Machine-learning estimates, not calculations

Compound  Theory  Remark  Result
pyrite CuS₂(110)/monoclinic NbSe₃(001) stack  ML-estimated r2SCAN+rVV10  -  interface separation energy 0.45 J/m²
rutile-type RuO₂(110)/tetragonal TaP(101) stack  ML-estimated r2SCAN+rVV10  -  interface separation energy 2.75 J/m²
A15 Cr₃Si(100)/tetragonal SnO₂(100) stack  ML-estimated r2SCAN+rVV10  this method failed a lab check: work of separation  interface separation energy 2.85 J/m²
I41md TaAs(101) on Pm-3m TiRu(100)  ML-estimated r2SCAN+rVV10  -  interface separation energy 4.14 J/m²
Chevrel-phase Mo₃Te₄(101̄1)/monoclinic Ta₆S(101̄) stack  ML-estimated r2SCAN+rVV10  -  interface separation energy 1.83 J/m²
cubic Si(100)/cubic perovskite KTaO₃(110) stack  ML-estimated r2SCAN+rVV10  -  interface separation energy 1.71 J/m²
FeB-type TiB(001)/monoclinic In₆S₇(001) stack  ML-estimated r2SCAN+rVV10  this method failed a lab check: work of separation  interface separation energy 2.44 J/m²
orthorhombic YGe(010)/tetragonal GeO₂(100) stack  ML-estimated r2SCAN+rVV10  this method failed a lab check: work of separation  interface separation energy 2.45 J/m²
orthorhombic CrB(111)/orthorhombic ZrTe₅(010) stack  ML-estimated r2SCAN+rVV10  -  interface separation energy 0.74 J/m²
tetragonal WSi₂(001)/cubic Fe(110) stack  ML-estimated r2SCAN+rVV10  -  interface separation energy 4.2 J/m²
tetragonal WSi₂(001)/tetragonal Ag₂BaGeS₄(001) stack  ML-estimated r2SCAN+rVV10  this method failed a lab check: work of separation  interface separation energy 1.11 J/m²
hexagonal LaGa₂(0001)/hexagonal AlN(112̄0) stack  ML-estimated r2SCAN+rVV10  this method failed a lab check: work of separation  interface separation energy 1.99 J/m²
H-phase Ti₂AlN(0001)/face-centered cubic Rh(111) stack  ML-estimated r2SCAN+rVV10  -  interface separation energy 6.24 J/m²
P63/mmc NbSe2(0001) on I-42d CaGeN2(110)  ML-estimated r2SCAN+rVV10  this method failed a lab check: work of separation  interface separation energy 0.52 J/m²
Pm-3m SrTiO3(100) on Cmc21 Ca3Ti2O7(100)  ML-estimated r2SCAN+rVV10  -  interface separation energy 2.93 J/m²
V-terminated V₃Si(111) (A15 structure)–La(001) interface  ML-estimated r2SCAN+rVV10  this method has passed no lab check, and failed one on pairs that react  work of interfacial separation per unit area 2.75 J/m²
I4/mmm Hf3Te2(001) on I-4 ZnIn2Se4(100)  ML-estimated r2SCAN+rVV10  this method failed a lab check: work of separation  interface separation energy 0.23 J/m²
cubic PbTe(100)/cubic RbF(100) stack  ML-estimated r2SCAN+rVV10  -  interface separation energy 0.26 J/m²
A15 W(110)/trigonal Sc₂C(0001) stack  ML-estimated r2SCAN+rVV10  -  interface separation energy 3.25 J/m²
cubic YSb(100)/tetragonal MgSiAs₂(101) stack  ML-estimated r2SCAN+rVV10  this method failed a lab check: work of separation  interface separation energy 0.79 J/m²
P6/mmm YGa2(0001) on Fm-3m HfO2(111)  ML-estimated r2SCAN+rVV10  this method failed a lab check: work of separation  interface separation energy 1.49 J/m²
CrB-type TaB(010)/orthorhombic ScSi(111) stack  ML-estimated r2SCAN+rVV10  -  interface separation energy 3.95 J/m²
cubic LaSb(100)/cubic ScN(100) stack  ML-estimated r2SCAN+rVV10  this method failed a lab check: work of separation  interface separation energy 0.85 J/m²
hexagonal Ta₂AlC(0001)/zinc-blende BN(110) stack  ML-estimated r2SCAN+rVV10  this method failed a lab check: work of separation  interface separation energy 3.44 J/m²